Approximate values from a learned model for materials that may not exist:

With an ML model of a dielectric-dependent hybrid+SOC, we obtain for PbHf0.75Sn0.25O3/AgSbO3, coherently strained to (001)-oriented AgSbO3 (remark: this method failed a lab check) an electron barrier from the first layer into the second of -2.45 eV.

With an ML model of a dielectric-dependent hybrid+SOC, we obtain for β-(Al0.25Ga0.75)2O3/β-Al0.75In0.25GaO3, coherently strained to (010)-oriented β-AlIn0.25Ga0.75O3 (remark: this method failed a lab check) an electron barrier from the first layer into the second of 0.02 eV.

With an ML model of a dielectric-dependent hybrid+SOC, we obtain for Ba0.5Pb0.5TiO3/AgNbO3, coherently strained to (001)-oriented KTaO3 (remark: this method failed a lab check) an electron barrier from the first layer into the second of -0.40 eV.

With an ML model of a dielectric-dependent hybrid+SOC, we obtain for BaZr0.25Ge0.75O3/BiAl0.25Sc0.75O3, coherently strained to (001)-oriented SrTiO3 (remark: this method failed a lab check) an electron barrier from the first layer into the second of 0.60 eV.

With an ML model of a dielectric-dependent hybrid+SOC, we obtain for β-(In0.125Ga0.875)2O3/β-Al0.25In0.25Ga1.5O3, coherently strained to (001)-oriented β-Al0.5Ga1.5O3 (remark: this method failed a lab check) an electron barrier from the first layer into the second of 0.18 eV.

Calculations on β-AlIn0.5Ga0.5O3/β-Al1.25In0.5Ga0.25O3 on β-Al1.25In0.5Ga0.25O3(001) with an ML model of a dielectric-dependent hybrid+SOC (remark: this method failed a lab check) yield an electron barrier from the first layer into the second of 0.31 eV.

With an ML model of a dielectric-dependent hybrid+SOC, we obtain for La0.5Y0.5Sc0.25In0.75O3/KTaO3, coherently strained to (001)-oriented LaInO3 (remark: this method failed a lab check) an electron barrier from the first layer into the second of -1.62 eV.

With an ML model of a dielectric-dependent hybrid+SOC, we obtain for KSbO3/BaTiO3 on SrTiO3(001) (remark: this method failed a lab check) an electron barrier from the first layer into the second of 2.52 eV.

Calculations on KNbO3/BaZr0.75Hf0.25O3, coherently strained to (001)-oriented BiScO3 with an ML model of a dielectric-dependent hybrid+SOC (remark: this method failed a lab check) yield an electron barrier from the first layer into the second of 2.04 eV.

Calculations on KTaO3/SrHf0.25Ti0.75O3, coherently strained to (001)-oriented Sr0.5Pb0.5Ti0.75Ge0.25O3 with an ML model of a dielectric-dependent hybrid+SOC (remark: this method failed a lab check) yield an electron barrier from the first layer into the second of 0.12 eV.

Calculations on KTa0.25Nb0.75O3/LaSc0.75Y0.25O3, coherently strained to (001)-oriented Ba0.5Sr0.5ZrO3 with an ML model of a dielectric-dependent hybrid+SOC (remark: this method failed a lab check) yield an electron barrier from the first layer into the second of 3.12 eV.

With an ML model of a dielectric-dependent hybrid+SOC, we obtain for YAl0.25In0.75O3/BiScO3, coherently strained to (001)-oriented SrHf0.5Ti0.5O3 (remark: this method failed a lab check) an electron barrier from the first layer into the second of -0.96 eV.

Calculations on NaTaO3/BiAlO3, coherently strained to (001)-oriented LaGaO3 with an ML model of a dielectric-dependent hybrid+SOC (remark: this method failed a lab check) yield an electron barrier from the first layer into the second of -0.77 eV.

With an ML model of a dielectric-dependent hybrid+SOC, we obtain for β-Al0.5In0.25Ga1.25O3/β-Al0.5In0.5GaO3 on β-In0.5Ga1.5O3(010) (remark: this method failed a lab check) an electron barrier from the first layer into the second of -0.22 eV.

With an ML model of a dielectric-dependent hybrid+SOC, we obtain for LaYO3/PbZr0.75Sn0.25O3, coherently strained to (001)-oriented BaHf0.25Ti0.75O3 (remark: this method failed a lab check) an electron barrier from the first layer into the second of -3.03 eV.

Calculations on PbTiO3/SrZrO3, coherently strained to (001)-oriented PbHfO3 with an ML model of a dielectric-dependent hybrid+SOC (remark: this method failed a lab check) yield an electron barrier from the first layer into the second of 2.11 eV.